Surrogate-model predictions

| Formula | Functional | Remark | Result |
|---|---|---|---|
| I41/amd YSi2(101) on I4/m CsAgO(110) | estimated r²SCAN+rVV10 | this method failed a lab check: work of separation | work of separation per unit area 1.06 J/m2 |
| Y3Ge5(001) [Fdd2]/FeAl3Si2(001) [Pbcn] | estimated r²SCAN+rVV10 | - | work of separation per unit area 2.18 J/m2 |
| ZrIr3(100) [Pm-3m]/TiIr3(110) [Pm-3m] | estimated r²SCAN+rVV10 | - | work of separation per unit area 5.68 J/m2 |
| Au(111) coating on Y-terminated aluminium diboride-structured YB2(11−21) | estimated r²SCAN+rVV10 | this method has passed no lab check, and failed one on pairs that react | interface separation energy 2.63 J/m2 |
| Pmmn RuB2(100) on Pbcn Mo2C(010) | estimated r²SCAN+rVV10 | - | work of separation per unit area 4.5 J/m2 |
| Zr5Te4(110) [I4/m]/Cu2HgGeS4(110) [I-42m] | estimated r²SCAN+rVV10 | this method failed a lab check: work of separation | work of separation per unit area 0.72 J/m2 |
| Mo(110) [Im-3m]/TiSb2(110) [I4/mcm] | estimated r²SCAN+rVV10 | - | work of separation per unit area 3.39 J/m2 |
| PrMg2(111) [Fd-3m]/Mo2C(101) [Pbcn] | estimated r²SCAN+rVV10 | - | work of separation per unit area 3.42 J/m2 |
| P4/mbm Nb3Si2(111) on P-62m Pd2Ge(11-21) | estimated r²SCAN+rVV10 | - | work of separation per unit area 3.59 J/m2 |
| NbSe2(0001) [P63/mmc]/CaCd2Sb2(0001) [P-3m1] | estimated r²SCAN+rVV10 | this method failed a lab check: work of separation | work of separation per unit area 0.59 J/m2 |
| SrPd2(100) [Fd-3m]/ZrSiS(001) [P4/nmm] | estimated r²SCAN+rVV10 | - | work of separation per unit area 1.51 J/m2 |
| Fm-3m Rh(100) on Fd-3m MgAl2O4(100) | estimated r²SCAN+rVV10 | this method failed a lab check: work of separation | work of separation per unit area 1.64 J/m2 |
| Ce(001) coating on δ-MoN-structured MoN(10−10) | estimated r²SCAN+rVV10 | this method has passed no lab check, and failed one on pairs that react | interface separation energy 3.17 J/m2 |
| W(110) [Im-3m]/Ti(0001) [P63/mmc] | estimated r²SCAN+rVV10 | - | work of separation per unit area 5.82 J/m2 |
| Hf2Si(001) [I4/mcm]/PmPo(100) [Fm-3m] | estimated r²SCAN+rVV10 | - | work of separation per unit area 2.25 J/m2 |
| Sr(111) coating on SiO2(110) (rutile type) | estimated r²SCAN+rVV10 | this method failed a lab check: a work of adhesion's change between two substrates | interface separation energy 1.22 J/m2 |
| Cd(0001) coating on BaO-terminated cubic perovskite-structured BaZrO3(001) | estimated r²SCAN+rVV10 | this method failed a lab check: a work of adhesion's change between two substrates | interface separation energy 0.63 J/m2 |
| P6/mmm TaB2(10-12) on Pm-3m TiRu(110) | estimated r²SCAN+rVV10 | - | work of separation per unit area 4.49 J/m2 |
| Sr2ZnN2(001) [I4/mmm]/NdSF(001) [P4/nmm] | estimated r²SCAN+rVV10 | - | work of separation per unit area 0.98 J/m2 |
| TiRu(111) [Pm-3m]/TbHg(100) [Pm-3m] | estimated r²SCAN+rVV10 | - | work of separation per unit area 3.76 J/m2 |
| YP(100) [Fm-3m]/BaWO4(001) [I41/a] | estimated r²SCAN+rVV10 | this method failed a lab check: work of separation | work of separation per unit area 1.02 J/m2 |
| P4/nmm Bi2OS2(001) on Fm-3m Na2O(110) | estimated r²SCAN+rVV10 | - | work of separation per unit area 0.56 J/m2 |
| NbSi2(0001) [P6222]/Al(111) [Fm-3m] | estimated r²SCAN+rVV10 | - | work of separation per unit area 3.09 J/m2 |
| R-3m HgIn(01-12) on P42/mnm TaO2(110) | estimated r²SCAN+rVV10 | - | work of separation per unit area 1.08 J/m2 |